Estimates, from a fitted model

# ML-estimated effective mass [free electron masses]; ML-estimated Young's modulus [GPa]
TeCrS4 (P2/m, #10): 0.94, 55
Ce2NI3: 8.1, 38.1
Ga5AgO8: 0.298, 152
KCa4B3Se9: 1.55, 37.5
BiSeCl: 0.382, 32.3
KIn5S8: 0.265, 53
Ag4Cl17Ga4NNi2: 8.4, 21.1
CdCl (cadmium chloride): 0.485, 25.6
Al4CaS7 (aluminum calcium sulfide) (Pmn21, #31): 0.67, 56
AgI0.56Cl0.44: 0.281, 15.9
Y0.68Cd1.15In1.02Sn0.15O4: 0.268, 129
SbBr: 0.273, 20.5
BaBe2As2: 0.449, 103
GaGd7O12Sb2Sr3: 0.91, 128
Hf0.5Ti0.5Se2 (hafnium titanium selenide): 0.65, 57
MgCr2Se4 (magnesium chromium selenide): 0.486, 71
Rb3Nd3Ag4Se8 (rubidium neodymium silver selenide): 0.51, 49.1
Zn3GaAuO6 (zinc gallium gold oxide): 0.66, 131
NaIn5Te8 (sodium indium telluride): 0.164, 28.6
Cd2Si (cadmium silicide) (Fm-3m, #225): 0.162, 82
Al0.4Cd1.15In1.3Sn0.15O4: 0.239, 142
Zn3O4 (zinc oxide): 0.331, 126
ClF: 3.02, 12.8
K3HfF7: 1.07, 42.4
Li9SbTe6: 0.66, 29.1
Zn3MoCl6 (zinc molybdenum chloride): 5.01, 30.1
Cs5SnSb3 (cesium tin antimonide): 0.57, 15.7
InSBr: 0.381, 31.7
Cd0.55Hg0.45Te: 0.0390, 38.5
NaGaSe2 (sodium gallium selenide): 0.320, 36.8
GeN: 0.445, 147
BeSiAs2 (I-42d): 0.374, 142